Machine-learning estimates, not calculations

The first-neighbour pair formed by the Br_O substitutional defect and an extra F atom between lattice sites in HfO2 in Pca21 was studied in surrogate HSE06, where its binding energy (attraction positive) for Br_O(-1) + F_i(-1) → Br_O–F_i(-2) equals 0.56 eV.
Sn substituting Zr and migrating via a Zr vacancy carrying total charge -4 in ZrO2 in P42/nmc (tetragonal) was studied in ML-predicted r2SCAN, where its migration barrier equals 2.88 eV.
Within surrogate HSE06, Mo on Ga's site next to P on Ga's site in zinc-blende GaAs (remark: shallow levels aren't counted) is found to have a thermodynamic +1/0 level above the valence band of 1.02 eV.
A complex of a Ca atom occupying a B site and Ti in place of one B atom in cubic BN was studied in ML-estimated HSE06, where its complex binding energy with E_F at the conduction band's bottom equals -0.04 eV.
A Na interstitial beside substitutional C on the O sublattice in alpha-Al2O3 was studied in surrogate HSE06 (remark: shallow levels aren't counted), where its energy of the 0/-1 transition above the valence band top equals 4.69 eV.
Within surrogate hybrid DFT (HSE06), vanadium at an interstitial site adjacent to selenium at a substitutional site in Si is found to have a pairing energy for Se$_{Si}^{0}$ + vanadium$_{i}^{0}$ ⇌ (Se$_{Si}$-vanadium$_{i}$)$^{0}$ (energy released on pairing) of 1.23 eV.
Within ML-predicted r2SCAN, migration of interstitial Mg in SiC in F-43m (3C, charge 0) is found to have a long-range migration barrier of 1.96 eV.
Within surrogate HSE06, the O-on-N substitution paired with Hf at a site normally held by Ga at nearest-neighbour distance in wurtzite GaN (remark: shallow levels aren't counted) is found to have a transition level above valence band (+2/0) of 3.06 eV.
Within estimated r2SCAN, interstitial F in fluorite-type NiSi2 is found to have a long-range migration barrier of 0.73 eV.
Mg occupying one Ge site paired with a vacancy left by a missing Ge atom at nearest-neighbour distance in germanium was studied in estimated HSE06 (remark: shallow levels aren't counted), where its transition level above valence band (-2/-3) equals 0.62 eV.
Within estimated r2SCAN, platinum migration by the interstitial mechanism in MoS2 in P63/mmc (bulk 2H, charge +1) is found to have a migration energy of 0.81 eV.
A complex of Nb at a Ga site and substitutional Zn on the Ga sublattice in zinc-blende GaP in F-43m was studied in surrogate HSE06, where its binding energy of the pair in charge state -1 equals 0.07 eV.
Within ML-estimated r2SCAN, H on interstitial sites with charge -1 in SiO2 in P3221 (α-quartz) is found to have a migration barrier of 0.75 eV.
Within ML-estimated HSE06, the 1NN complex of the Cd_Ga substitutional defect with substitutional Y on the Ga site in β-Ga2O3 in C2/m (remark: shallow levels aren't counted) is found to have a ε(0/-1) − E_V of 0.95 eV.
Within surrogate HSE06, a nearest-neighbor pair of an extra, interstitial Li atom and Ca at an Al site in 2H-AlN is found to have an energy lowering upon pairing, Ca_Al(-1) + Li_i(+1) → Ca_Al–Li_i(0) of 0.86 eV.
A Li_i interstitial beside a Si_B substitution in c-BAs was studied in ML-predicted HSE06, where its neutral complex dissociation energy equals 0.08 eV.
A complex of a C interstitial and a Na_i interstitial in diamond was studied in ML-predicted HSE06, where its charge-conserving binding energy for C_i(-2) + Na_i(+1) → C_i–Na_i(-1) equals 4.98 eV.
A complex of one N atom in place of a host Te atom and Li occupying one Zn site at nearest-neighbour separation in sphalerite ZnTe was studied in surrogate HSE06, where its binding energy (positive if they attract) (Li_Zn(-1) + N_Te(-1) → Li_Zn–N_Te(-2)) equals 0.01 eV.
A complex of substitutional barium on the hafnium sublattice and substitutional fluorine on the oxygen sublattice in HfZrO4 in Pc (an ordered alloy) was studied in ML-predicted HSE06 (remark: shallow levels aren't counted), where its ε(-1/-3) − E_V equals 5.32 eV.
Within ML-HSE06, a nearest-neighbor pair of Re in place of one Al atom and a Be_Al substitution in zinc-blende AlAs is found to have a binding energy (positive if they attract) (Be_Al(-1) + Re_Al(+1) → Be_Al–Re_Al(0)) of 0.39 eV.
Cd on Be's site next to interstitial N in wurtzite BeO was studied in ML-estimated HSE06 (remark: shallow levels aren't counted), where its transition level above valence band (+3/+2) equals 0.04 eV.
Migration of interstitial C in ZnSe in F-43m (zinc-blende, charge 0) was studied in ML-r2SCAN, where its hopping barrier for long-range diffusion equals 0.94 eV.
Within ML-HSE06, a complex of Mg on the Al site and a Co_i interstitial in rhombohedral LaAlO3 (remark: shallow levels aren't counted) is found to have a distance of the +2/+1 level below the conduction band of 4.05 eV.
The B_Si-S_N complex in sinoite (Si2N2O) was studied in estimated HSE06, where its complex binding energy for total charge +1 equals 1.04 eV.